Surrogate-model predictions

Compound; Space group; Case; Theory; Result
Si2N2O; -; C atom at an interstitial site carrying total charge -2, orthorhombic; surrogate r2SCAN; hopping barrier for long-range diffusion 1.26 eV
SiC; P63mc; titanium hopping via vacancies, 4H, on Si's site, paired with a vacancy of Si, charge -4; ML-estimated r2SCAN; hopping barrier for long-range diffusion 3.52 eV
orthorhombic NiSi; -; Pt substituting Si and migrating via a Si vacancy; ML-estimated r2SCAN; long-range migration barrier 1.99 eV
SnO2; P42/mnm; C migration by the interstitial mechanism, rutile, charge +2; ML-estimated r2SCAN; long-range migration barrier 1.4 eV
zinc-blende GaAs; -; interstitial W atom, q = 0; ML-predicted r2SCAN; hopping barrier for long-range diffusion 1.35 eV
GeO2; -; mobile interstitial Ag, q = 0, α-quartz; ML-r2SCAN; rate-limiting migration barrier 0.2 eV
HfZrO4; Pc; Re atom at an interstitial site [+2], ordered ferroelectric; ML-estimated r2SCAN; kinetic barrier to long-range diffusion 2.41 eV
CdTe; F-43m; interstitial Au in charge state -1, zinc-blende; ML-predicted r2SCAN; energy barrier for diffusion (excluding formation) 0.73 eV